Properties predicted by machine learning for known or invented materials (not simulated directly)

an ML model of the study of a defect (r²SCAN, against HSE06's band edges) predicts that W on Sc's site in Sc2Se3 in Fddd (remark: further charges may be stable) has a defect formation energy (DFE) with E$_{F}$ at the center of the band gap, under defect-favoring growth conditions of 0.7 eV.